Values estimated by a neural network for materials that may not exist (not simulated directly)

With ML-r2SCAN+U, we obtain for TlH2PO3Se (space group Cm) (remark: without LO-TO splitting) an ω_max(Γ) of 2988 cm^-1.
Calculations on MnIn3Sn2 (space group Cmmm, no. 65) with ML-r2SCAN yield an E_form of 0.06 eV/atom.
Calculations on the (001) NdB2C2 surface (space group P4/mbm, no. 127) with ML-r2SCAN yield a surface formation energy of 1.70 J m⁻².
Calculations on Mg13O12(O2) (space group P1, no. 1) with ML-r2SCAN (remark: without LO-TO splitting) yield an ω_max(Γ) of 684 cm^-1.
With ML-HSE06 with spin–orbit coupling, we obtain for the junction between Al0.25In0.75As and GaSb, pseudomorphic on In0.75Al0.25As(001) (remark: this method failed a lab check) a hole barrier from In0.75Al0.25As into GaSb of -0.85 eV.
With ML-r2SCAN+rVV10, we obtain for Sr2Cu2In (space group R-3m, no. 166) a bulk modulus B0 of 28.3 GPa.
With ML-r2SCAN+rVV10, we obtain for amorphous Si70B24Al6 oxynitride with 47% N (remark: a learned potential made the glass) a ΔEf of -1.91 eV/atom.
With ML-r2SCAN, we obtain for the (010) SnSiO4 surface (space group C222_1, no. 20) an E_vac − E_VBM of 8.14 eV.
Calculations on YReNSeF2 (space group P1, no. 1) with ML-r2SCAN+rVV10 yield an average electron effective mass of 1.52 m₀.
Calculations on amorphous Hf0.8Ti0.2O1.71As0.19 on GaN with ML-r2SCAN with hybrid band edges (remark: a learned potential made the glass; this method failed a lab check) yield an electron injection barrier of 1.21 eV.
With ML-PBE0, we obtain for Lu2ZrO5 (space group Cmcm, no. 63) an ε(0) of 11.5.
Calculations on Ga7ScAs8 (space group F-43m) with ML-r2SCAN yield a κL (avg., isotopically pure, 300 K, r2SCAN-BTE) of 18.2 W/mK.
With ML-r2SCAN+rVV10, we obtain for amorphous silicon germanium magnesium oxide (Si0.43Ge0.34Mg0.23O1.77) (remark: a learned potential made the glass) a Young's modulus E of 70 GPa.
With ML-r2SCAN+rVV10, we obtain for amorphous (B0.8Al0.2)2O3 (remark: a learned potential made the glass) a density ρ of 2.05 g/cm^3.
Calculations on TmInO3 (space group Pnma, no. 62) with ML-r2SCAN yield an E_form of -2.86 eV/atom.
With an ML model of a dielectric-dependent hybrid with spin–orbit coupling, we obtain for the junction between SrSnO3 and NaSbO3, pseudomorphic on KNbO3(001) (remark: this method failed a lab check) an electron barrier from SrSnO3 into NaSbO3 of -1.67 eV.
With ML-r2SCAN+rVV10, we obtain for the (101) Sr15V3Sb9As4 surface (space group P-1, no. 2) an E_vac − E_VBM of 2.92 eV.
With ML-r2SCAN with HSE06 band edges, we obtain for a nitrogen-on-phosphorus substitution (NP) in Ag3Sn2Si3P6 (space group I-43m, no. 217) (at the defect's most favorable μ limit) (remark: further charges may be stable) a defect formation energy at mid-gap of 1.88 eV.
With ML-r2SCAN+rVV10 with HSE06 band edges, we obtain for tetragonal CuGaS2 (110) on tetragonal ZnF2 (100) a hole barrier from CuGaS2 into ZnF2 of 4.18 eV.
With an ML model of a learned potential, we obtain for amorphous (Si0.65Ti0.35)O2 a density ρ of 2.63 g/cm^3.
Calculations on Y2Fe5Ir12Rh3 (space group Pmmm, no. 47) with ML-r2SCAN yield an E_form of -0.27 eV/atom.
With ML-r2SCAN, we obtain for the (010) Si5As6O25 surface (space group P-1, no. 2) an E_vac − E_VBM of 8.86 eV.
With ML-r2SCAN, quasi-harmonic to first order, we obtain for Ba6AgIn5 (space group P2_13, no. 198) an average linear CTE at 300 K (r2SCAN) of 20.2 ×10⁻⁶ K⁻¹.
With ML-r2SCAN, we obtain for Hf6In2P (space group P-62m, no. 189) a bulk modulus B0 of 125 GPa.